# Machine-learning estimates for materials that may not exist (not simulated directly)

La1 Mg1 Zn2 [P4/mmm]
functional: ML-r²SCAN
electron-phonon resistivity at 300 K: 27.2 μΩ-cm

C2 Hf4 Mg1 [Cmcm]
functional: ML-r²SCAN
electron-phonon resistivity at 300 K: 39.9 μΩ-cm